Predictions of a model fitted to DFT.

Crystal, Space group, Theory, Shear modulus G [GPa]
In4NiSc2Si2, #139, ML-r²SCAN+rVV10, 39.6
RbNaAgSb, P1, ML-r²SCAN+rVV10, 9.4
Sc2Hf14Ga5C10I, P63/mmc, ML-DFT (r2SCAN), 115
BCs2HO2, #36, ML-DFT (r2SCAN), 7.3